Estimates, from a fitted model

# ML-estimated band gap [eV]; ML-estimated static dielectric constant ε(0); ML-estimated volume per atom [Å³]
Sn0.8Si0.2S2, 2.6 11.0 24.5
Mg0.62Ni0.38WO4, 3.2 13.2 10.82
PtAuH6 (P-1), 3.1 10.9 9.77
Ca2.92Sr0.08IrN3 (Cmcm), 0.52 15.5 15.97
Tl2PtI6, 1.2 11.0 36.7
BaAg2SiSe3S, 1.9 11.7 25.1
CrGeSe3, 1.0 12.2 22.2
Cs2Se10O, 1.7 9.2 31.0
AgBiO2, 2.1 18.5 17.52
Ca3Nb2CoO9, 2.5 25.7 11.95
K4Fe3Se14, 1.2 10.4 28.3
Zn2As0.97P0.03N3, 2.9 10.2 11.56
BiPdSbO6 (P-31c), 1.8 19.7 13.08
Sc2Te2S, 0.8 21.5 26.1
AsH2ClO3, 4.8 5.9 13.17
FeGeP, 0.33 31.7 13.75
HoV2BiO8, 2.6 23.5 13.68
KIn0.97Ga0.03Se2 (C2/c), 2.5 9.3 30.6
KCeGeSe4, 2.0 10.3 29.4
BaTi0.5Ge0.5Se3, 0.77 19.8 27.4
Lu5AgSe8 (I-43d), 1.8 14.4 25.4
In0.57Ga1.43HgSe4, 1.8 12.6 26.1
Ag0.95K0.05Cr2PSe2, 0.67 15.7 18.64
BaNb2As2O11, 3.4 23.1 14.54